A fitted model's guesses for known or invented materials

Calculations on orthorhombic Ba3P4O13 in P212121 with ML-DFT-r2SCAN yield an optical dielectric constant calculated with r2SCAN of 2.7.